## TaN(10-11) (P-6m2) on cubic Ag2O(110)
ML-r²SCAN+rVV10 with HSE06 band edges results
remark: this method failed a lab check
n-type SBH: 0.02 eV